Values estimated by a neural network for known or invented materials:

Calculations on triclinic Fe4TeF6 (P-1) with ML-r²SCAN+U shifted to the HSE06 gap yield a birefringence Δn at long wavelengths of 0.150.
Calculations on monoclinic Cu3PSe3Te (Cm) with ML-r²SCAN shifted to the HSE06 gap yield a birefringence Δn at long wavelengths of 0.27.
With ML-r²SCAN shifted to the HSE06 gap, we obtain for monoclinic Y6Ge4RuS16 (P2_1) a birefringence Δn at long wavelengths of 0.051.
With ML-r²SCAN+rVV10 shifted to the HSE06 gap, we obtain for CsCuPuS3 (Cmcm) a birefringence Δn at long wavelengths of 0.61.
With ML-r²SCAN+rVV10 shifted to the HSE06 gap, we obtain for orthorhombic AlSb3Se6 (Cmc2_1) a birefringence Δn at long wavelengths of 0.31.
Calculations on orthorhombic Tl2ZnCl4 (Pnma) with ML-r²SCAN+rVV10 shifted to the HSE06 gap yield a birefringence Δn at long wavelengths of 0.036.
With ML-r²SCAN+U shifted to the HSE06 gap, we obtain for monoclinic CoAu3S6 (C2/m) a birefringence Δn at long wavelengths of 0.95.
With ML-r²SCAN shifted to the HSE06 gap, we obtain for RbVF6 (R-3m) a birefringence Δn at long wavelengths of 0.0066.
Calculations on orthorhombic Cs8Cd4Te7S7 (Pna2_1) with ML-r²SCAN+rVV10 shifted to the HSE06 gap yield a birefringence Δn at long wavelengths of 0.32.
Calculations on rhombohedral K2Pb(SO3)2 (R-3) with ML-r²SCAN shifted to the HSE06 gap yield a birefringence Δn at long wavelengths of 0.033.
With ML-r²SCAN+rVV10 shifted to the HSE06 gap, we obtain for monoclinic SrLaAgO3 (P2_1/m) a birefringence Δn at long wavelengths of 0.067.
With ML-r²SCAN+U shifted to the HSE06 gap, we obtain for monoclinic NaLaP2O6F2 (P2_1/c) a birefringence Δn at long wavelengths of 0.031.